Estimates for ideal, clean interfaces

formula	theory	remark	work of separation per unit area [J m-2]
I4/mmm Pt2Si(101) on Fd-3m YNi2(110)	surrogate r2SCAN+rVV10	-	3.9
P-421c Pd4S (001)/Fm-3m Cu (111)	surrogate r2SCAN+rVV10	-	3.4
Ibam Ti6Ge5 (011)/P63/mcm Hf5Al3N (10-11)	surrogate r2SCAN+rVV10	-	3.8
Fm-3m Rh2P(111) on Fm-3m BaSe(100)	surrogate r2SCAN+rVV10	this method failed a lab check: work of separation	1.1
I4/mmm VNi3 (001)/Cmcm FeAl6 (111)	surrogate r2SCAN+rVV10	-	4.3
Im-3m Na (100)/Fm-3m Au (111)	surrogate r2SCAN+rVV10	-	1.4
C2/m Ta2Te3 (20-1)/P-1 CaGe2O5 (010)	surrogate r2SCAN+rVV10	this method failed a lab check: work of separation	0.3
Pm-3m LaMg (111)/I4/mmm In (101)	surrogate r2SCAN+rVV10	-	1.9
P21/c BaO2H2 (001)/C2/c BiO2 (111)	surrogate r2SCAN+rVV10	-	1.3
P4/mmm MnPd(001) on Fm-3m PrN(100)	surrogate r2SCAN+rVV10	this method failed a lab check: work of separation	2.1
Pnma Cr3C2 (100)/Pnnm CrB4 (100)	surrogate r2SCAN+rVV10	-	6.4
Fm-3m YPo(100) on Pnma BaH2(011)	surrogate r2SCAN+rVV10	this method failed a lab check: work of separation	0.8